Estimates for ideal, clean interfaces

| Compound | Theory | Remark | Result |
|---|---|---|---|
| R-3m TlSbTe2(0001) on C2221 Y3TaO7(110) | ML-estimated r2SCAN+rVV10 | - | work of interfacial separation 0.3 J/m^2 |
| R-3m NaErS2(0001) on R-3m KErS2(0001) | ML-estimated r2SCAN+rVV10 | - | work of interfacial separation 1.3 J/m^2 |
| P63/mmc NiSb (10-11) grown on Im-3m Na (111) | ML-estimated r2SCAN+rVV10 | - | work of interfacial separation 1.4 J/m^2 |
| Fm-3m Ni (100) grown on P4/nmm Bi2OS2 (001) | ML-estimated r2SCAN+rVV10 | this method failed a lab check: work of separation | work of interfacial separation 2.3 J/m^2 |
| I41/a BaMoO4 (001) grown on P4mm BaTiO3 (100) | ML-estimated r2SCAN+rVV10 | - | work of interfacial separation 1.2 J/m^2 |
| Fddd TiSi2 (111) grown on Fm-3m RbCl (110) | ML-estimated r2SCAN+rVV10 | this method failed a lab check: work of separation | work of interfacial separation 0.3 J/m^2 |
| P4/mmm NbRu (101) grown on R-3m CuInO2 (01-12) | ML-estimated r2SCAN+rVV10 | this method failed a lab check: work of separation | work of interfacial separation 2.4 J/m^2 |
| Fm-3m Au (100) grown on Pm-3m TiRu (110) | ML-estimated r2SCAN+rVV10 | - | work of interfacial separation 3.6 J/m^2 |
| Pbam Ru5Si3 (010) grown on I4/mcm Hf2Si (211) | ML-estimated r2SCAN+rVV10 | - | work of interfacial separation 4.8 J/m^2 |
| Sr(001) on AlN(10−10) (wurtzite structure) | ML-estimated r2SCAN+rVV10 | this method failed its lab check | work of separation (WoS) 1.4 J/m^2 |
| Cmcm YSi (001) grown on P63/m Si3N4 (10-10) | ML-estimated r2SCAN+rVV10 | this method failed a lab check: work of separation | work of interfacial separation 2.4 J/m^2 |
| Pm-3m ScAl3 (110) grown on P4/mbm Ta3B2 (100) | ML-estimated r2SCAN+rVV10 | - | work of interfacial separation 3.6 J/m^2 |
| Cmc21 Ca3Ti2O7 (100) grown on Pm-3m CsPbCl3 (100) | ML-estimated r2SCAN+rVV10 | - | work of interfacial separation 0.9 J/m^2 |
| P-3m1 SrMg2Sb2(0001) on F-43m GaAs(110) | ML-estimated r2SCAN+rVV10 | - | work of interfacial separation 0.7 J/m^2 |
| R-3m NaErS2 (10-14) grown on R-3m La2GeI2 (0001) | ML-estimated r2SCAN+rVV10 | - | work of interfacial separation 0.2 J/m^2 |
| I4/mmm TiAl3(101) on P4/mmm CoPt(001) | ML-estimated r2SCAN+rVV10 | - | work of interfacial separation 4.4 J/m^2 |
| Cd (0001) on a ZrC (110) substrate | ML-estimated r2SCAN+rVV10 | this method has passed no lab check, and failed one on pairs that react | work of separation (WoS) 2.3 J/m^2 |
| P63/mmc Tb (10-11) grown on I41/amd TiO2 (101) | ML-estimated r2SCAN+rVV10 | this method failed a lab check: work of separation | work of interfacial separation 2.7 J/m^2 |
| Fm-3m Al (100) grown on Pnma K2SO4 (001) | ML-estimated r2SCAN+rVV10 | this method failed a lab check: work of separation | work of interfacial separation 0.2 J/m^2 |
| P63/mmc GaS (0001) grown on Immm Sr2PdO3 (001) | ML-estimated r2SCAN+rVV10 | - | work of interfacial separation 0.4 J/m^2 |
| Pnma Cr3C2 (100) grown on P6/mmm ScB2 (0001) | ML-estimated r2SCAN+rVV10 | - | work of interfacial separation 5.8 J/m^2 |
| R-3m Sr2NBr (10-14) grown on P42/mnm MgSb2O6 (101) | ML-estimated r2SCAN+rVV10 | - | work of interfacial separation 1.5 J/m^2 |
| Fm-3m Ir (110) grown on P63/mmc Nb2GaC (0001) | ML-estimated r2SCAN+rVV10 | - | work of interfacial separation 6.5 J/m^2 |
| F-43m CdTe (111)B grown on Pnma BaCl2 (001) | ML-estimated r2SCAN+rVV10 | - | work of interfacial separation 0.5 J/m^2 |
| I41/amd YVO4(100) on P3221 CaIr2P2(10-10) | ML-estimated r2SCAN+rVV10 | - | work of interfacial separation 1.2 J/m^2 |
| P6/mmm NbAu2 (10-10) grown on P-4m2 AlInAs2 (100) [zincblende (110)] | ML-estimated r2SCAN+rVV10 | this method failed a lab check: work of separation | work of interfacial separation 2.3 J/m^2 |
| P-3m1 Ge2Sb2Te5 (0001) grown on R-3m Sb2Te3 (0001) | ML-estimated r2SCAN+rVV10 | - | work of interfacial separation 0.3 J/m^2 |
| Pnma Ni3B (010) grown on P63/mmc Be (0001) | ML-estimated r2SCAN+rVV10 | - | work of interfacial separation 4.7 J/m^2 |
| Fd-3m Bi2Ir2O7 (111) grown on Fm-3m Mg2Sn (111) | ML-estimated r2SCAN+rVV10 | this method failed a lab check: work of separation | work of interfacial separation 2 J/m^2 |
| Fm-3m Al(111) on R-3m Sr3V2O8(01-12) | ML-estimated r2SCAN+rVV10 | this method failed a lab check: work of separation | work of interfacial separation 0.8 J/m^2 |
| Cmc21 Ge2ON2(100) on I4/mmm Cs2HgO2(110) | ML-estimated r2SCAN+rVV10 | - | work of interfacial separation 0.9 J/m^2 |
| Fm-3m Pd (111) grown on P63/mmc InGaO3 (0001) | ML-estimated r2SCAN+rVV10 | this method failed a lab check: work of separation | work of interfacial separation 1.2 J/m^2 |